Pd7RhIn2Al2 (space group Pm), (10-1) surface by ML-r²SCAN => surface formation energy 1.5 J/m2
a-As27Sb17Te56 by an ML model of a learned potential => dens. 5.7 g/cc
two-layer Bi2S3 slab by ML-r2SCAN+rVV10 (remark: this method failed a lab check) => separation energy per unit area 0.27 J/m2
(010) orthorhombic Hf2NiCdO7 surface (space group Cmcm, orthorhombic), from the bulk band edges by ML-r²SCAN => ionization energy 6.7 eV
trigonal VDyI3Br (space group P-3, trigonal) by ML-HSE (remark: 4f levels left out) => predicted bandgap 2.7 eV
InAs/InAs0.1875P0.625Sb0.1875 interface, coherently strained to (001)-oriented InP by ML-HSE06+SOC (remark: this method failed a lab check) => valence-band edge of InAs above that of InAs0.1875P0.625Sb0.1875 0.0 eV
BaSnxTi1−xO3 (x = 0.25)/KNbO3 interface, coherently strained to (001)-oriented SrSnO3 by an ML model of a dielectric-dependent hybrid+SOC (remark: this method failed a lab check) => valence-band edge of BaSn0.25Ti0.75O3 above that of KNbO3 -0.2 eV
interface between Rh (111) and baddeleyite-structured ZrO2 (001) by ML-r2SCAN+rVV10 (remark: this method failed a lab check) => interface separation energy 1.6 J/m2
hexagonal AlGaLa (space group P-6m2, hexagonal) by ML-r²SCAN => E_f -0.7 eV per atom
orthorhombic Li4SiSe4 (space group Cmcm, orthorhombic) by ML-HSE => E_f -1.1 eV per atom
HgMg3O4 (space group Pmn21), at 300 K by ML-r²SCAN => lattice thermal conductivity κl in the absence of isotopic disorder 9 W/mK
TiIr on ZnS(001) by ML-r²SCAN => interfacial energy γ 0.4 J/m2
Sr7In3O2 (space group Cmmm) by ML-r²SCAN => G-modulus 27 GPa
rhombohedral In7AsS13 (space group R-3m, rhombohedral) by ML-r2SCAN+rVV10 => average electron effective mass 0.4 mₑ
(001) monoclinic iron(II) niobate surface (space group P21/c, monoclinic), from the bulk band edges by ML-r²SCAN => ionization energy 6.0 eV
hexagonal AgGa5Nb (space group P-62m, hexagonal) by ML-r²SCAN => E_f -0.1 eV per atom
amorphous Fe52Co32Ti16 by ML-r²SCAN (remark: a learned potential made the glass) => formation energy 0.0 eV per atom
amorphous Sn50Ga50 oxide by ML-r2SCAN+rVV10 (remark: a learned potential made the glass) => modulus of elasticity 131 GPa
hexagonal niobium monoselenide (space group P63/m, hexagonal) by ML-r²SCAN => predicted bandgap 0.0 eV
monoclinic Pt2AgTe2 (space group C2/m, monoclinic) by ML-r²SCAN => G-modulus 23 GPa
a-Si0.81Sc0.19O1.117N0.526 by ML-r²SCAN (remark: a learned potential made the glass) => predicted gap with tail states 3.2 eV
interface between Ni (111) and Ga-terminated Ti2GaC (0001) by ML-r2SCAN+rVV10 (remark: this method failed a lab check) => interface separation energy 4.0 J/m2
TiAl2 (space group Fd-3m), Al and Ti on each other's sites, charge: 0 by ML-r²SCAN => site-exchange energy for two neighboring atoms 2.2 eV
hexagonal CeAlGePt (space group P-6m2, hexagonal) by ML-r²SCAN => G-modulus 51 GPa